Predictions of a model fitted to DFT for known or invented materials.

MnFeSi (Pnma); ML-DFT (PBEsol); resistivity at 300 K: 59 μΩ cm